{"compound": "U2O5H2", "space_group": "Cmmm", "method": "ML-r2SCAN shifted to the HSE06 gap+SOC", "onset of direct absorption at 10 per μm [eV]": 3.68}
{"compound": "Pt5Ga3 on c-BN(110)", "method": "ML-r2SCAN with HSE06 band edges", "remark": "this method failed a lab check", "hole barrier [eV]": 3.02}